Predictions of a model fitted to DFT for materials that may not exist (not first-principles results):

Calculations on amorphous Hf0.7Al0.3O1.85 on InSb with ML-r2SCAN with hybrid band edges (remark: a learned potential made the glass; this method failed a lab check) yield an electron barrier of 3.38 eV.

With ML-r2SCAN+rVV10 with HSE06 band edges, we obtain for a ScAl$_3$N$_4$(010) [wurtzite (11-20)]/SrTiO$_3$(110) heterostructure a valence offset (film less substrate) of 1.32 eV.

Calculations on CuAu(101) on Hf-ended HfB2(0001) (aluminium diboride structure) with ML-r2SCAN+rVV10 (remark: this method failed a lab check) yield a work of separation of 4.18 J/m².

Calculations on the (10-12) surface of Sn5Te4S [P31] with ML-RPBE yield an adsorption energy of H by RPBE of 0.79 eV.

With ML-r2SCAN+U, we obtain for the (121) surface of YInO3 [Pnma] an ionization energy of 6.34 eV.

With ML-r2SCAN+rVV10 with HSE06 band edges, we obtain for a substitutional Nb impurity at the W site ($\mathrm{Nb_{W}}$) in WO(P$_2$O$_7$) [C2/m, #12] (under the most favorable growth conditions for the defect) (remark: further charges may be stable) a formation energy with Fermi level in mid gap of 1.67 eV.

Calculations on RbNbZn$_2$SiAg$_2$O$_8$ [C2, #5] with ML-r2SCAN yield an electronic permittivity by r2SCAN of 3.65.

Calculations on NaYTiO$_4$ [P4/nmm, #129] with ML-HSE06 yield a formation energy of -3.10 eV/atom.